Estimated by a model fitted to DFT

estimated HSE predicts that the Zr$_\text{Al}$-Co$_\text{i}$ associate in aluminum nitride (AlN) has a pairing energy (positive means attraction) for Zr$_\text{Al}^{×}$ + Co$_\text{i}^{×}$ → (Zr$_\text{Al}$–Co$_\text{i}$)$^{×}$ of 1.15 eV.
surrogate HSE predicts that the Be$_\text{Ti}$-Li$_\text{Ti}$ associate in rutile titanium dioxide has a pairing energy (positive means attraction) for Be$_\text{Ti}$′′ + Li$_\text{Ti}$′ → (Be$_\text{Ti}$–Li$_\text{Ti}$)′′′ of 0.36 eV.
ML-predicted HSE predicts that the Y$_\text{In}$-Va$_\text{As}$ associate in CuAu-I ordered In$_{0.5}$Ga$_{0.5}$As (space group P$\bar{4}$m2) (ordered arrangement of the alloy atoms) has a pairing energy (positive means attraction) for Y$_\text{In}^{×}$ + Va$_\text{As}^{•}$ → (Y$_\text{In}$–Va$_\text{As}$)$^{•}$ of 0.24 eV.
ML-predicted HSE predicts that the Li$_\text{Si}$-P$_\text{Si}$ associate in β-silicon nitride (space group P6$_{3}$/m) has a pairing energy (positive means attraction) for Li$_\text{Si}$′′′ + P$_\text{Si}$′ → (Li$_\text{Si}$–P$_\text{Si}$)′′′′ of -0.61 eV.
surrogate HSE gives Au on C's site next to Te on C's site in 4H-SiC (space group P63mc) a pairing energy (positive means attraction) for Au$_\text{C}$′ + Te$_\text{C}^{••}$ → (Au$_\text{C}$–Te$_\text{C}$)$^{•}$ of 1.27 eV.
estimated HSE gives the In$_\text{Hf}$-Va$_\text{Hf}$ associate in monoclinic hafnium oxide a pairing energy (positive means attraction) for E$_{F}$ at the CBM of -0.66 eV.
ML-estimated HSE predicts that the I$_\text{Te}$-Sc$_\text{Cd}$ associate in cadmium telluride (CdTe) has a pairing energy (positive means attraction) for I$_\text{Te}^{•}$ + Sc$_\text{Cd}^{•}$ → (I$_\text{Te}$–Sc$_\text{Cd}$)$^{••}$ of -0.28 eV.
ML-predicted HSE gives N on O's site next to interstitial N in β-Ga2O3 (space group C2/m) a pairing energy (positive means attraction) for N$_\text{O}^{••}$ + N$_\text{i}^{••}$ → (N$_\text{O}$–N$_\text{i}$)$^{••••}$ of 0.22 eV.
surrogate HSE predicts that the Ta$_\text{Ga}$-Mn$_\text{i}$ associate in gallium nitride (GaN) has a pairing energy (positive means attraction) for Ta$_\text{Ga}^{••}$ + Mn$_\text{i}^{••}$ → (Ta$_\text{Ga}$–Mn$_\text{i}$)$^{••••}$ of -1.62 eV.
estimated HSE predicts that the Cr$_\text{i}$-Cr$_\text{i}$ associate in sinoite (disilicon dinitride oxide) has a pairing energy (positive means attraction) for Cr$_\text{i}$′ + Cr$_\text{i}^{×}$ → (Cr$_\text{i}$–Cr$_\text{i}$)′ of 1.42 eV.
ML-estimated HSE predicts that the Mo$_\text{Zn}$-N$_\text{Se}$ associate in zinc selenide (ZnSe) has a pairing energy (positive means attraction) for Mo$_\text{Zn}^{•}$ + N$_\text{Se}$′ → (Mo$_\text{Zn}$–N$_\text{Se}$)$^{×}$ of 0.86 eV.
estimated HSE predicts that the Ag$_\text{Zn}$-As$_\text{Zn}$ associate in zinc oxide (ZnO) has a pairing energy (positive means attraction) for E$_{F}$ at the VBM of 0.17 eV.
ML-predicted HSE predicts that the C$_\text{As}$-Na$_\text{i}$ associate in aluminum arsenide (AlAs) has a pairing energy (positive means attraction) for E$_{F}$ at the VBM of 0.39 eV.
estimated HSE gives Be on Zr's site next to W on Zr's site in HfZrO4 (space group Pc) (an ordered alloy) a pairing energy (positive means attraction) for neutral pair from neutral constituents of 5.17 eV.
ML-predicted HSE gives Sn on Ge's site next to Zn on Ge's site in diamond-cubic Ge (space group Fd-3m) a pairing energy (positive means attraction) for neutral pair from neutral constituents of 0.1 eV.
ML-estimated HSE gives the C$_\text{As}$-Cl$_\text{As}$ associate in gallium arsenide (GaAs) a pairing energy (positive means attraction) for C$_\text{As}$′ + Cl$_\text{As}^{••}$ → (C$_\text{As}$–Cl$_\text{As}$)$^{•}$ of 0.6 eV.